A fitted model's guesses for materials that may not exist

[ML-r2SCAN meta-GGA] Sn2Cu5Ti (P4/mmm): imaginary part of the interband dielectric function at 2 eV = 24.1